Learned estimates of DFT results for possibly hypothetical materials

We ran ML-r2SCAN+rVV10 on SrZrBi (I4/mmm) and found that its cohesive energy including spin-orbit coupling is 3.9 eV per atom.